# Surrogate-model predictions for possibly hypothetical materials

When Ra3Am2O5Te (P4/mmm) is calculated with ML-r²SCAN, the formation energy with spin-orbit coupling is -2.81 eV/atom.
When CaY2Mg3As6Rh8 (Pm) is calculated with ML-r²SCAN, the formation energy with spin-orbit coupling is -0.87 eV/atom.
We ran ML-r2SCAN+rVV10 on Sr2YPt3Sb4 (P-4m2) and found that its formation energy with spin-orbit coupling is -0.96 eV/atom.
When Ni9Pt (P4/m) is calculated with ML-r²SCAN, the formation energy with spin-orbit coupling is -0.02 eV/atom.
When MoI2F (R3m) is calculated with ML-r2SCAN+rVV10, the formation energy with spin-orbit coupling is -1.09 eV/atom.
When Ba2Sr3In4 (P-3m1) is calculated with ML-r²SCAN, the formation energy with spin-orbit coupling is -0.46 eV/atom.
We ran ML-r2SCAN+rVV10 on Hg3GeSe2F6 (P-3m1) and found that its formation energy with spin-orbit coupling is -1.69 eV/atom.
We ran ML-r²SCAN on SbNb3(PO4)6 (R3) and found that its formation energy with spin-orbit coupling is -2.49 eV/atom.
When La4NbGe3 (Pmm2) is calculated with ML-r²SCAN, the formation energy with spin-orbit coupling is -0.68 eV/atom.
When Na2La2PaTe6 (C2/m) is calculated with ML-r2SCAN+rVV10, the formation energy with spin-orbit coupling is -1.48 eV/atom.
We ran ML-r²SCAN on Ge3Mo (Immm) and found that its formation energy with spin-orbit coupling is 0.05 eV/atom.
We ran ML-r²SCAN on AlPt2Sb2 (R-3m) and found that its formation energy with spin-orbit coupling is -0.51 eV/atom.
When C5H4BCl (P4/m) is calculated with ML-r2SCAN+rVV10, the formation energy with spin-orbit coupling is -0.17 eV/atom.
When Gd4IrZn3 (Pmm2) is calculated with ML-r²SCAN, the formation energy with spin-orbit coupling is -0.49 eV/atom.
We ran ML-r²SCAN on Ca6CoTe2 (P-62m) and found that its formation energy with spin-orbit coupling is -0.74 eV/atom.
We ran ML-r²SCAN on RaCl2F8 (I-4) and found that its formation energy with spin-orbit coupling is -1.64 eV/atom.